At the ML-HSE06 with spin–orbit coupling level, an InP/InGaAs (In fraction 0.625) heterostructure grown on GaAs(001) (remark: this method failed a lab check) shows a valence band lineup (InP measured from In0.625Ga0.375As) of -0.52 eV.
At the ML-HSE06 with spin–orbit coupling level, an In0.3125Al0.3125Ga0.375As/Zn0.4375Cd0.4375Mg0.125Se heterostructure grown on InP(001) (remark: this method failed a lab check) shows a valence band lineup (In0.3125Al0.3125Ga0.375As measured from Zn0.4375Cd0.4375Mg0.125Se) of 0.87 eV.
At the ML-HSE06 with spin–orbit coupling level, Si0.53125Ge0.46875/Si0.71875Ge0.15625Sn0.125 on Si0.6875Ge0.3125(001) (remark: this method failed a lab check) shows a valence band lineup (Si0.53125Ge0.46875 measured from Si0.71875Ge0.15625Sn0.125) of -0.14 eV.
According to ML-HSE06 with spin–orbit coupling, an In0.25Ga0.75As0.375P0.625/AlAsP (P fraction 0.3125) heterostructure grown on GaAs0.875Sb0.125(001) (remark: this method failed a lab check) has a valence band lineup (In0.25Ga0.75As0.375P0.625 measured from AlAs0.6875P0.3125) of 0.42 eV.
At the ML-HSE06 with spin–orbit coupling level, an InAsP (P fraction 0.875)/MgS0.8125Se0.125Te0.0625 heterostructure grown on GaAs(110) (remark: this method failed a lab check) shows a valence band lineup (InAs0.125P0.875 measured from MgS0.8125Se0.125Te0.0625) of 1.53 eV.
At the ML-HSE06 with spin–orbit coupling level, In0.4375Al0.5625As/In0.1875Al0.0625Ga0.75As on In0.375Al0.625As(001) (remark: this method failed a lab check) shows a valence band lineup (In0.4375Al0.5625As measured from In0.1875Al0.0625Ga0.75As) of -0.33 eV.
At the ML-HSE06 with spin–orbit coupling level, an In0.125Al0.0625Ga0.8125As/In0.375Al0.125Ga0.5As heterostructure grown on GaAs(001) (remark: this method failed a lab check) shows a valence band lineup (In0.125Al0.0625Ga0.8125As measured from In0.375Al0.125Ga0.5As) of -0.06 eV.
According to ML-HSE06 with spin–orbit coupling, an AlAsP (P fraction 0.9375)/AlGaP (Al fraction 0.375) heterostructure grown on AlP(110) (remark: this method failed a lab check) has a valence band lineup (AlAs0.0625P0.9375 measured from Al0.375Ga0.625P) of -0.33 eV.